Machine-learning estimates, not calculations

Crystal	Method	Remark	Result
As$_2$Se$_3$ (010)/CaSe (100) stack	ML-estimated r2SCAN+rVV10	-	work of separation per unit area 0.39 J/m^2
ZrRu (100)/Cr$_2$AlC (0001) stack	ML-estimated r2SCAN+rVV10	-	work of separation per unit area 4.91 J/m^2
SrNbO$_3$ (100)/Zr$_5$Al$_3$C (10$\bar{1}$0) stack	ML-estimated r2SCAN+rVV10	-	work of separation per unit area 2.12 J/m^2
FeAl$_6$ (100)/Hf$_3$AlN (010) stack	ML-estimated r2SCAN+rVV10	-	work of separation per unit area 3.63 J/m^2
Al3Sc(111) on Ti-ended Ti3AlC2(0001) (312 MAX structure)	ML-estimated r2SCAN+rVV10	this method has passed no lab check, and failed one on pairs that react	interface separation energy 3.59 J/m^2
ScSe (100)/NaRhO$_2$ (10$\bar{1}$4) stack	ML-estimated r2SCAN+rVV10	this method failed a lab check: work of separation	work of separation per unit area 2.22 J/m^2
PdHg (101)/HfSiO$_4$ (110) stack	ML-estimated r2SCAN+rVV10	this method failed a lab check: work of separation	work of separation per unit area 0.51 J/m^2
TiAl (101) on top of K2NiF4-structured Sr$_2$TiO$_4$ (001)	ML-estimated r2SCAN+rVV10	this method failed a lab check: a work of adhesion's change between two substrates	interface separation energy 1.26 J/m^2
Fm-3m La(111) on P63mc ZnS(10-10)	ML-estimated r2SCAN+rVV10	this method failed a lab check: work of separation	work of separation per unit area 1.95 J/m^2
Nb$_2$O$_5$ (100)/Ta$_3$N$_5$ (001) stack	ML-estimated r2SCAN+rVV10	-	work of separation per unit area 1.42 J/m^2
Pt$_2$B (10$\bar{1}$0)/FeNi$_3$ (111) stack	ML-estimated r2SCAN+rVV10	-	work of separation per unit area 3.98 J/m^2
Ca$_3$SnO (110)/AgAlTe$_2$ (101) stack	ML-estimated r2SCAN+rVV10	-	work of separation per unit area 1.19 J/m^2